Estimates, from a fitted model

Table. ML-estimated band gap [electronvolts].
KDyO2 = 5.75
Ba3Dy(BO3)3 = 5.80
Sc0.96Ho0.04BO3 = 6.26
Ba0.86Ca0.14TiO3 = 3.33
TaAg3O4 = 2.02
La6ScRhS3O21 = 3.02
K4CdAs2S8 = 2.55
CeBaPO = 1.07
La2VMg0.73Ni0.27O6 = 1.12
AgAs2CrS6 = 1.29
EuCd3S4 [Pm-3] = 2.25
Be0.5Hg0.5Se = 1.71
MnSb1.9Bi0.1Pb5O11 = 2.30
Rb4Ag9B8As3O26 = 2.74
P2(HfN2)3 = 2.71
ZnAgP0.25Sb0.75S4 = 2.11